Machine-learning estimates, not calculations

When Pnma Cr3C(011) on P4/mbm YB4(110) is calculated with ML-estimated r2SCAN+rVV10, the W$_{sep}$ is 4.67 J/m2.